Machine-learning estimates, not calculations

compound  functional  remark  result
P6/mmm LaCu2(0001) on P-3m1 Ti2O(10-10)  ML-estimated r2SCAN+rVV10  -  interface separation energy 3.58 J/m2
Pd(111)/B-terminated ScB2(11−21) (aluminium diboride type) interface  ML-estimated r2SCAN+rVV10  this method has passed no lab check, and failed one on pairs that react  work of interfacial separation per unit area 4.6 J/m2
Pnma HfSi(210) on Cmc21 Si2N2O(110)  ML-estimated r2SCAN+rVV10  this method failed a lab check: work of separation  interface separation energy 2.07 J/m2
Pm-3m Rb3AuO(110) on Fm-3m Rb2PtCl6(110)  ML-estimated r2SCAN+rVV10  -  interface separation energy 0.46 J/m2
C2/m CuAl(001) on Pm-3m BaMoO3(110)  ML-estimated r2SCAN+rVV10  -  interface separation energy 1.72 J/m2
Fm-3m Ac(111) on R-3m TlSbTe2(0001)  ML-estimated r2SCAN+rVV10  this method failed a lab check: work of separation  interface separation energy 1.28 J/m2
Amm2 KNbO3(100) on Fdd2 Sr3P4(100)  ML-estimated r2SCAN+rVV10  -  interface separation energy 0.46 J/m2
P63/mmc Tl(10-11) on P4/nmm CuMnAs(100)  ML-estimated r2SCAN+rVV10  -  interface separation energy 1.23 J/m2
P6/mmm YB2(10-11) on R-3m NaTmS2(0001)  ML-estimated r2SCAN+rVV10  this method failed a lab check: work of separation  interface separation energy 0.94 J/m2
P4/mmm TiAlN2(001) [rock salt (100)] on P-4m2 InGaAs2(100) [zincblende (110)]  ML-estimated r2SCAN+rVV10  this method failed a lab check: work of separation  interface separation energy 1.42 J/m2
P42/nmc ZrO2(001) on P-31m CaSb2O6(10-12)  ML-estimated r2SCAN+rVV10  -  interface separation energy 1.59 J/m2
P6/mmm ThNi2(0001) on P63/mmc La(0001)  ML-estimated r2SCAN+rVV10  -  interface separation energy 3.35 J/m2
Im-3m Na(100) on Fm-3m YSb(100)  ML-estimated r2SCAN+rVV10  -  interface separation energy 0.61 J/m2
Cmcm LaRh(010) on R-3m PdCoO2(0001)  ML-estimated r2SCAN+rVV10  -  interface separation energy 4.23 J/m2
Pnma MoGe2(001) on P4/mcc NbTe4(110)  ML-estimated r2SCAN+rVV10  -  interface separation energy 1.47 J/m2
Ag(001) on GeO2(110) (rutile structure)  ML-estimated r2SCAN+rVV10  this method failed a lab check: a work of adhesion's change between two substrates  work of interfacial separation per unit area 1.09 J/m2
Pnnm PtGe2(010) on Pm-3m LaPd3(100)  ML-estimated r2SCAN+rVV10  -  interface separation energy 3.04 J/m2
Fm-3m HgPo(110) on Fm-3m CsF(100)  ML-estimated r2SCAN+rVV10  this method failed a lab check: work of separation  interface separation energy 0.28 J/m2
Ga(010) on PdSi(111) (MnP structure)  ML-estimated r2SCAN+rVV10  this method has passed no lab check, and failed one on pairs that react  work of interfacial separation per unit area 2.01 J/m2
F-43m BeS(110) on Pn-3m Cu2O(110)  ML-estimated r2SCAN+rVV10  -  interface separation energy 1.2 J/m2
I4/m Nb5Se4(110) on P63mc CdS(11-20)  ML-estimated r2SCAN+rVV10  this method failed a lab check: work of separation  interface separation energy 0.66 J/m2
I4/m Nb5Te4(100) on Pnma GeSe(001)  ML-estimated r2SCAN+rVV10  this method failed a lab check: work of separation  interface separation energy 0.29 J/m2
P4/mmm CoPt(100) on Fm-3m KH(110)  ML-estimated r2SCAN+rVV10  this method failed a lab check: work of separation  interface separation energy 1.62 J/m2
Sr(111)/AlF3(01−12) (rhombohedral trifluoride type) interface  ML-estimated r2SCAN+rVV10  this method failed a lab check: a work of adhesion's change between two substrates  work of interfacial separation per unit area 0.9 J/m2